# Neural-network predictions for materials that may not exist

With ML-r²SCAN, we obtain for Ba2Sr6MgMo3O18 (P21/c) a mean lattice thermal conductivity with one isotope of each element at 300 K by the Boltzmann equation in r2SCAN of 1.50 W/(m K).

Calculations on AcZrO2N (Pna2_1) (300 K) with ML-r²SCAN yield an isotopically pure lattice thermal conductivity of 3.7 W/(m K).

Calculations on LaSBr (lanthanum sulfide bromide) (P2_1/c) (300 K) with ML-r²SCAN yield an isotopically pure lattice thermal conductivity of 1.47 W/(m K).

With ML-r²SCAN, we obtain for BaSrMgMoO6 (F-43m) (300 K) an isotopically pure lattice thermal conductivity of 2.89 W/(m K).

Calculations on ZrSnSe3 (Pnma) (300 K) with ML-r2SCAN+rVV10 yield an isotopically pure lattice thermal conductivity of 1.50 W/(m K).

Calculations on InAl2Sb3 (Amm2) with ML-r2SCAN+rVV10 yield a mean lattice thermal conductivity with one isotope of each element at 300 K by the Boltzmann equation in r2SCAN of 14.5 W/(m K).

With ML-r2SCAN+U, we obtain for ScCr6Au3O21 (C2/m) (at 300 K) an isotopically pure lattice thermal conductivity of 1.20 W/(m K).

With ML-r2SCAN+rVV10, we obtain for LiBeSb (F-43m) a mean lattice thermal conductivity with one isotope of each element at 300 K by the Boltzmann equation in r2SCAN of 20.3 W/(m K).

Calculations on Zn3WO6 (R-3) (300 K) with ML-r2SCAN+U yield an isotopically pure lattice thermal conductivity of 2.03 W/(m K).

With ML-r²SCAN, we obtain for KPaO3 (R-3c) a mean lattice thermal conductivity with one isotope of each element at 300 K by the Boltzmann equation in r2SCAN of 4.0 W/(m K).

With ML-r2SCAN+rVV10, we obtain for BiLaS3 (P2_1/m) (300 K) an isotopically pure lattice thermal conductivity of 1.78 W/(m K).

With ML-r2SCAN+rVV10, we obtain for Cs4Pb3Ge (P-43n) a mean lattice thermal conductivity with one isotope of each element at 300 K by the Boltzmann equation in r2SCAN of 0.252 W/(m K).

With ML-r2SCAN+rVV10, we obtain for Sr13SnGe3O21 (R-3) (temperature: 300) a mean lattice thermal conductivity with one isotope of each element at 300 K by the Boltzmann equation in r2SCAN of 2.37 W/(m K).

With ML-r2SCAN+U, we obtain for BaMn(AsO4)2 (C2/m) (300 K) an isotopically pure lattice thermal conductivity of 2.34 W/(m K).

Calculations on Li2Ta5Ru3Ir3Al2Sn3 (C2) (temperature: 300) with ML-r²SCAN yield a mean lattice thermal conductivity with one isotope of each element at 300 K by the Boltzmann equation in r2SCAN of 11.0 W/(m K).

With ML-r2SCAN+rVV10, we obtain for Ag2Be17S18 (P-42_1m) a mean lattice thermal conductivity with one isotope of each element at 300 K by the Boltzmann equation in r2SCAN of 9.6 W/(m K).

With ML-r2SCAN+rVV10, we obtain for Be2Zn2SnTe4S (C2) a mean lattice thermal conductivity with one isotope of each element at 300 K by the Boltzmann equation in r2SCAN of 5.7 W/(m K).

With ML-r2SCAN+U, we obtain for ordered Sr1.5Ca1.5CoAs2O9 (Imm2) (300 K) an isotopically pure lattice thermal conductivity of 1.38 W/(m K).

Calculations on Mg3W2Mo3O10 (R3m) (temperature: 300) with ML-r²SCAN yield a mean lattice thermal conductivity with one isotope of each element at 300 K by the Boltzmann equation in r2SCAN of 19.6 W/(m K).

Calculations on DyHS (P6_3/mmc) (300 K) with ML-r2SCAN+rVV10 yield an isotopically pure lattice thermal conductivity of 20.2 W/(m K).

With ML-r2SCAN+rVV10, we obtain for C8H5ClN2O (P21/c) a mean lattice thermal conductivity with one isotope of each element at 300 K by the Boltzmann equation in r2SCAN of 1.77 W/(m K).

With ML-r²SCAN, we obtain for Li4SiO4 (lithium orthosilicate) (P-1) (300 K) an isotopically pure lattice thermal conductivity of 8.3 W/(m K).

With ML-r2SCAN+rVV10, we obtain for ordered In0.5Ga0.5Se (P-1) (temperature: 300) a mean lattice thermal conductivity with one isotope of each element at 300 K by the Boltzmann equation in r2SCAN of 2.11 W/(m K).

Calculations on SrCa2Si3O9 (P-1) with ML-r²SCAN yield a mean lattice thermal conductivity with one isotope of each element at 300 K by the Boltzmann equation in r2SCAN of 2.70 W/(m K).